Surrogate-model predictions

Task: estimate the ML-r²SCAN+rVV10 result for R-3m B13C2(01-12) on I-42d MgSiAs2(100) (remark: this method failed a lab check: work of separation).
Answer: W_sep 2.89 J/m2

Q: What does ML-r²SCAN+rVV10 give for the tetragonal Pt2Si(100)/γ-Li3PO4(101) interface (remark: this method failed a lab check: work of separation)?
A: The W_sep is 0.7 J/m2.

Task: estimate the ML-r²SCAN+rVV10 result for the hexagonal Nb2AlC(10-10)/α-W(100) interface.
Answer: W_sep 3.16 J/m2

Task: estimate the ML-r²SCAN+rVV10 result for the cubic BaZrO3(100)/cubic ZnAl2O4(100) interface.
Answer: W_sep 2.21 J/m2

Q: What does ML-r²SCAN+rVV10 give for the hexagonal Zr5Ge3(10-10)/cubic Ca(110) interface?
A: The W_sep is 1.76 J/m2.

Task: estimate the ML-r²SCAN+rVV10 result for the CuAu-type NbIr(101)/monoclinic TaS3(10-1) interface.
Answer: W_sep 1.66 J/m2

Task: estimate the ML-r²SCAN+rVV10 result for CoSi2(111) (fluorite type) covered by Rh(001) (remark: this method has passed no lab check, and failed one on pairs that react).
Answer: W_sep 4.86 J/m2

Task: estimate the ML-r²SCAN+rVV10 result for Hf(0001) on ZnAl2O4(001) (spinel structure) (remark: this method failed a lab check: a work of adhesion's change between two substrates).
Answer: W_sep 1.7 J/m2

Q: What does ML-r²SCAN+rVV10 give for P2/c ScNbO4(010) on P42/mnm MnF2(100)?
A: The W_sep is 0.9 J/m2.

Q: What does ML-r²SCAN+rVV10 give for Fm-3m Ir(100) on F-43m BeS(100) (remark: this method failed a lab check: work of separation)?
A: The W_sep is 2.09 J/m2.

Q: What does ML-r²SCAN+rVV10 give for the rhombohedral Ti8C5(01-12)/cubic CaSe(100) interface (remark: this method failed a lab check: work of separation)?
A: The W_sep is 0.97 J/m2.

Q: What does ML-r²SCAN+rVV10 give for Sc-terminated ScB2(11−21) (aluminium diboride type) covered by Pd(001) (remark: this method has passed no lab check, and failed one on pairs that react)?
A: The W_sep is 3.87 J/m2.

Task: estimate the ML-r²SCAN+rVV10 result for the tetragonal CoSn2(100)/orthorhombic CuSbS2(001) interface (remark: this method failed a lab check: work of separation).
Answer: W_sep 0.59 J/m2

Task: estimate the ML-r²SCAN+rVV10 result for Fd-3m ZrMo2(110) on R-3c NdAlO3(10-14) (remark: this method failed a lab check: work of separation).
Answer: W_sep 2.56 J/m2

Q: What does ML-r²SCAN+rVV10 give for the hexagonal Co(10-11)/tetragonal Ti5Te4(110) interface?
A: The W_sep is 2.1 J/m2.

Q: What does ML-r²SCAN+rVV10 give for LaScO3(010) (orthorhombic perovskite type) covered by Rh(111) (remark: this method failed a lab check: a work of adhesion's change between two substrates)?
A: The W_sep is 1.58 J/m2.

Q: What does ML-r²SCAN+rVV10 give for Al2O3(0001) (corundum structure) covered by Li(110) (remark: this method failed a lab check: a work of adhesion's change between two substrates)?
A: The W_sep is 1.96 J/m2.

Q: What does ML-r²SCAN+rVV10 give for the B32 LiGa(100)/defect chalcopyrite ZnIn2Te4(001) interface (remark: this method failed a lab check: work of separation)?
A: The W_sep is 1.21 J/m2.

Task: estimate the ML-r²SCAN+rVV10 result for the orthorhombic Ta5B6(010)/γ-Li3PO4(100) interface (remark: this method failed a lab check: work of separation).
Answer: W_sep 0.77 J/m2

Q: What does ML-r²SCAN+rVV10 give for P-3m1 Sb2Te(0001) on C2/m In2Ge2O7(010) (remark: this method failed a lab check: work of separation)?
A: The W_sep is 0.59 J/m2.

Q: What does ML-r²SCAN+rVV10 give for the hexagonal LaCu2(0001)/cubic ZnAl2O4(111) interface (remark: this method failed a lab check: work of separation)?
A: The W_sep is 3.01 J/m2.

Task: estimate the ML-r²SCAN+rVV10 result for the α-Al(110)/cubic Ge(110) interface (remark: this method failed a lab check: work of separation).
Answer: W_sep 1.76 J/m2

Q: What does ML-r²SCAN+rVV10 give for the cubic YZn(100)/monoclinic MgV2O6(001) interface (remark: this method failed a lab check: work of separation)?
A: The W_sep is 3.42 J/m2.

Task: estimate the ML-r²SCAN+rVV10 result for Pca21 HfO2(110) on Fm-3m CaO(100).
Answer: W_sep 1.16 J/m2

Task: estimate the ML-r²SCAN+rVV10 result for the Cu3Au-type HfIr3(111)/cubic CoSi2(110) interface.
Answer: W_sep 4.67 J/m2

Task: estimate the ML-r²SCAN+rVV10 result for Fm-3m ScAs(100) on Pm-3m TbMg(110).
Answer: W_sep 1.58 J/m2

Task: estimate the ML-r²SCAN+rVV10 result for the cation-ordered rock-salt Li3NbO4(100)/cubic LiCl(100) interface.
Answer: W_sep 0.36 J/m2

Q: What does ML-r²SCAN+rVV10 give for Pa-3 PdSb2(110) on I-42d AgAlTe2(101) (remark: this method failed a lab check: work of separation)?
A: The W_sep is 0.81 J/m2.

Q: What does ML-r²SCAN+rVV10 give for the tetragonal CsN3(110)/rhombohedral CaGa2As2(10-14) interface?
A: The W_sep is 0.2 J/m2.

Q: What does ML-r²SCAN+rVV10 give for F-43m ZnSe(110) on P4/nmm LaOCl(001)?
A: The W_sep is 0.21 J/m2.

Task: estimate the ML-r²SCAN+rVV10 result for the trigonal Zr5Te6(10-10)/orthorhombic PdSi(011) interface.
Answer: W_sep 1.32 J/m2

Q: What does ML-r²SCAN+rVV10 give for the full-Heusler Co2FeAl(100)/cubic YZn(100) interface?
A: The W_sep is 3.62 J/m2.